compound & theory & remark & estimated E$_{Tauc}$ [eV] \\
\hline
amorphous Si69Ca20Al11 oxide & ML-r2SCAN with HSE06's shift & a learned potential made the glass; this method failed a lab check & 6.8 \\
non-crystalline (Ta$_{2}$O$_{5}$)$_{0.235}$(SiO$_{2}$)$_{0.333}$(HfO$_{2}$)$_{0.309}$(GeO$_{2}$)$_{0.123}$ & ML-r2SCAN with HSE06's shift & a learned potential made the glass; this method failed a lab check & 5.1 \\
non-crystalline (Al$_{2}$O$_{3}$)$_{0.55}$(GeO$_{2}$)$_{0.333}$(La$_{2}$O$_{3}$)$_{0.117}$ & ML-r2SCAN with HSE06's shift & a learned potential made the glass; this method failed a lab check & 5.6 \\
amorphous Si68Mg32 oxynitride with 47% N & ML-r2SCAN with HSE06's shift & a learned potential made the glass; this method failed a lab check & 5.1 \\
non-crystalline Ge$_{36}$Sb$_{6}$Te$_{58}$ (at.%) & ML-r2SCAN with HSE06's shift & a learned potential made the glass; this method failed a lab check & 0.4 \\
non-crystalline (Bi$_{2}$O$_{3}$)$_{0.471}$(TiO$_{2}$)$_{0.529}$ & ML-r2SCAN with HSE06's shift & a learned potential made the glass; this method failed a lab check & 3.5 \\
non-crystalline Ge$_{26}$Sb$_{29}$Se$_{45}$ (at.%) & ML-r2SCAN with HSE06's shift & a learned potential made the glass; this method failed a lab check & 0.7 \\
amorphous Co51Sc49 oxide & ML-r2SCAN with HSE06's shift & a learned potential made the glass; this method failed a lab check & 4.0 \\
amorphous Ti80Pt13Hf7 oxide & ML-r2SCAN with HSE06's shift & a learned potential made the glass; this method failed a lab check & 3.8 \\
amorphous Y56Co33Hf11 oxide & ML-r2SCAN with HSE06's shift & a learned potential made the glass; this method failed a lab check & 4.2 \\
amorphous As26In19Sn55 & ML-r2SCAN with HSE06's shift & a learned potential made the glass; this method failed a lab check & 0.3 \\
a-W0.48La0.43Hf0.09O2.265 & ML-r2SCAN with HSE06's shift & a learned potential made the glass; this method failed a lab check & 4.4 \\
non-crystalline (HfO$_{2}$)$_{0.534}$(TeO$_{2}$)$_{0.314}$(ZrO$_{2}$)$_{0.105}$(La$_{2}$O$_{3}$)$_{0.047}$ & ML-r2SCAN with HSE06's shift & a learned potential made the glass; this method failed a lab check & 4.1 \\
non-crystalline Ge$_{33}$Te$_{52}$Se$_{15}$ (at.%) & ML-r2SCAN with HSE06's shift & a learned potential made the glass; this method failed a lab check & 0.6 \\
non-crystalline Zr$_{41}$As$_{22}$Te$_{37}$ (at.%) & ML-r2SCAN with HSE06's shift & a learned potential made the glass; this method failed a lab check & 1.6 \\
non-crystalline ZrO$_{2}$–HfO$_{2}$ (67 mol% ZrO$_{2}$, 33 mol% HfO$_{2}$) & ML-r2SCAN with HSE06's shift & a learned potential made the glass; this method failed a lab check & 5.1 \\
non-crystalline Ag$_{41}$As$_{17}$Se$_{36}$S$_{6}$ (at.%) & ML-r2SCAN with HSE06's shift & a learned potential made the glass; this method failed a lab check & 1.0 \\
non-crystalline ZrO$_{2}$–TiO$_{2}$ (59 mol% ZrO$_{2}$, 41 mol% TiO$_{2}$) & ML-r2SCAN with HSE06's shift & a learned potential made the glass; this method failed a lab check & 4.3 \\
amorphous Al64Co36 oxide & ML-r2SCAN with HSE06's shift & a learned potential made the glass; this method failed a lab check & 4.1 \\
non-crystalline (SiO$_{2}$)$_{0.725}$(Nb$_{2}$O$_{5}$)$_{0.17}$(ZnO)$_{0.105}$ & ML-r2SCAN with HSE06's shift & a learned potential made the glass; this method failed a lab check & 4.7 \\
amorphous Ge33Ga12Se55 & ML-r2SCAN with HSE06's shift & a learned potential made the glass; this method failed a lab check & 1.2 \\
non-crystalline Sn$_{16}$W$_{5}$Se$_{79}$ (at.%) & ML-r2SCAN with HSE06's shift & a learned potential made the glass; this method failed a lab check & 1.3 \\
non-crystalline TiO$_{2}$–TeO$_{2}$ (68 mol% TiO$_{2}$, 32 mol% TeO$_{2}$) & ML-r2SCAN with HSE06's shift & a learned potential made the glass; this method failed a lab check & 3.7 \\
non-crystalline Sn$_{43}$Fe$_{6}$Se$_{51}$ (at.%) & ML-r2SCAN with HSE06's shift & a learned potential made the glass; this method failed a lab check & 0.9 \\